Q: What does ML-DFT-r2SCAN give for CrGe4Au3 (space group Pmma)?
A: The cohesion energy is 3.57 eV atom⁻¹.

Q: What does ML-DFT-r2SCAN give for Sr24Ti4AgPd3Au8 (space group P4/mmm)?
A: The cohesion energy is 3.03 eV atom⁻¹.

Q: What does ML-r²SCAN+rVV10 give for Cd5MgRb4Te2S6 (space group P2_1, monoclinic)?
A: The cohesion energy is 3.01 eV atom⁻¹.

Task: estimate the ML-DFT-r2SCAN result for GaInMg2O5 (space group R3m, rhombohedral).
Answer: cohesion energy 4.93 eV atom⁻¹